Values estimated by a neural network for known or invented materials (not simulated directly):

ML-r2SCAN with HSE06's shift run on a-B₀.₈₃La₀.₁₇OxNy (N/(N+O) = 0.38) (remark: a learned potential made the glass; this method failed a lab check) finished: estimated optical band gap (Tauc) = 4.85 eV
ML-r2SCAN with HSE06's shift run on amorphous Zr68Nb32 oxide (remark: a learned potential made the glass; this method failed a lab check) finished: estimated optical band gap (Tauc) = 4.38 eV
ML-r2SCAN with HSE06's shift run on a-Hf₀.₆Nb₀.₄O₂.₂ (remark: a learned potential made the glass; this method failed a lab check) finished: estimated optical band gap (Tauc) = 4.32 eV
ML-r2SCAN with HSE06's shift run on amorphous Mo57Ba43 oxide (remark: a learned potential made the glass; this method failed a lab check) finished: estimated optical band gap (Tauc) = 4.39 eV